Machine-learning estimates, not calculations

orthorhombic CrB$_4$(001) on top of tetragonal NbGa$_3$(101) | surrogate r2SCAN+rVV10 | W$_{sep}$ 3.68 J/m^2
cubic Sc$_3$InN(100) on top of tetragonal RuO$_2$(101) | surrogate r2SCAN+rVV10 | W$_{sep}$ 4.6 J/m^2
Pb(111) bonded to TaB(101) | surrogate r2SCAN+rVV10 (remark: this method has passed no lab check, and failed one on pairs that react) | W$_{sep}$ 1.96 J/m^2
I41/amd YSi2(001) on P63/mmc Nb4AlC3(0001) | surrogate r2SCAN+rVV10 | W$_{sep}$ 4.05 J/m^2
hexagonal Ti$_3$Al(20$\bar{2}$1) on top of tetragonal Gd$_2$BiO$_2$(001) | surrogate r2SCAN+rVV10 | W$_{sep}$ 2.93 J/m^2
P4/mmm BaNb4O6(001) on Im-3m Cr(100) | surrogate r2SCAN+rVV10 | W$_{sep}$ 2.86 J/m^2
hexagonal Ni$_3$N(10$\bar{1}$1) on top of tetragonal CoSn$_2$(100) | surrogate r2SCAN+rVV10 | W$_{sep}$ 3.07 J/m^2
cubic TmTl(110) on top of hexagonal Ta$_3$AlC$_2$(0001) | surrogate r2SCAN+rVV10 | W$_{sep}$ 3.13 J/m^2
hexagonal Os(10$\bar{1}$0) on top of cubic VIr$_3$(111) | surrogate r2SCAN+rVV10 | W$_{sep}$ 5.67 J/m^2
Cr(110) bonded to Mo$_2$C(101) | surrogate r2SCAN+rVV10 (remark: this method has passed no lab check, and failed one on pairs that react) | W$_{sep}$ 4.04 J/m^2
cubic TiRu(110) on top of cubic RbH(100) | surrogate r2SCAN+rVV10 (remark: this method failed a lab check: work of separation) | W$_{sep}$ 1.18 J/m^2
tetragonal BaNb$_4$O$_6$(100) on top of hexagonal SrP(10$\bar{1}$0) | surrogate r2SCAN+rVV10 (remark: this method failed a lab check: work of separation) | W$_{sep}$ 2.3 J/m^2
tetragonal Pt$_2$Si(112) on top of rhombohedral CuInO$_2$(11$\bar{2}$0) | surrogate r2SCAN+rVV10 (remark: this method failed a lab check: work of separation) | W$_{sep}$ 1.82 J/m^2
hexagonal Re(0001) on top of rhombohedral CdCN$_2$(01$\bar{1}$2) | surrogate r2SCAN+rVV10 (remark: this method failed a lab check: work of separation) | W$_{sep}$ 1.32 J/m^2
hexagonal Nb$_2$GaC(0001) on top of hexagonal LaCu$_2$(10$\bar{1}$1) | surrogate r2SCAN+rVV10 | W$_{sep}$ 3.18 J/m^2
hexagonal YSi$_2$(10$\bar{1}$1) on top of cubic V(110) | surrogate r2SCAN+rVV10 | W$_{sep}$ 3.6 J/m^2
tetragonal ZrSiS(001) on top of orthorhombic Ni$_2$Si(101) | surrogate r2SCAN+rVV10 | W$_{sep}$ 1.42 J/m^2
tetragonal Ir$_3$Si(110) on top of cubic Co$_2$FeAl(110) | surrogate r2SCAN+rVV10 | W$_{sep}$ 4.95 J/m^2
tetragonal FePt(100) on top of cubic LiH(100) | surrogate r2SCAN+rVV10 (remark: this method failed a lab check: work of separation) | W$_{sep}$ 2.3 J/m^2
Nb(110) on CoSi2(111) (fluorite structure) | surrogate r2SCAN+rVV10 (remark: this method has passed no lab check, and failed one on pairs that react) | W$_{sep}$ 4.07 J/m^2
tetragonal Cu$_2$CdSiTe$_4$(103) on top of cubic TmNiSb(110) | surrogate r2SCAN+rVV10 | W$_{sep}$ 1.38 J/m^2
cubic Cu$_3$Au(110) on top of tetragonal CuInSe$_2$(101) | surrogate r2SCAN+rVV10 (remark: this method failed a lab check: work of separation) | W$_{sep}$ 1.45 J/m^2
cubic LaBi(100) on top of orthorhombic AuSn$_4$(001) | surrogate r2SCAN+rVV10 | W$_{sep}$ 0.95 J/m^2
rhombohedral MoB$_2$(10$\bar{1}$4) on top of orthorhombic HfTe$_5$(010) | surrogate r2SCAN+rVV10 | W$_{sep}$ 0.9 J/m^2